Machine-learning estimates for known or invented materials:

Calculations on Ce$_{4}$TeO$_{10}$ (I4mm) with ML-r²SCAN+U yield a density-of-states mass of conduction electrons of 29 m₀.

Calculations on RaScAgTe$_{2}$Se (Cm) with ML-r²SCAN+rVV10 shifted to the HSE06 gap yield a c-axis refractive index at 589 nm of 3.40.

Calculations on ScIr$_{2}$As (P4/mmm) with ML-r2SCAN yield a characteristic Debye temperature Θ of 312 K.

With ML-r²SCAN shifted to the HSE06 gap, we obtain for Cu$_{4}$CePu$_{3}$S$_{8}$ (R$\bar{3}$m) a c-axis refractive index at 589 nm of 2.97.

With ML-r2SCAN, we obtain for amorphous Hf$_{24}$Ni$_{47}$W$_{29}$ (remark: a learned potential made the glass) a CN_avg of 12.3.

Calculations on Hf$_{2}$Mn$_{3}$Nb$_{3}$Pd$_{4}$C$_{4}$ (Amm2) with ML-r2SCAN yield a lowest free-carrier plasma energy of 1.61 eV.

Calculations on MgTi$_{4}$Ga$_{5}$ (P4/mmm) with ML-r2SCAN yield a second-order elastic constant C$_{66}$ of 52.6 GPa.

With ML-r²SCAN+rVV10, we obtain for Ni(001) on Si-terminated W$_{5}$Si$_{3}$(110) (remark: this method failed a lab check) a contact angle (CA) of 66 degrees.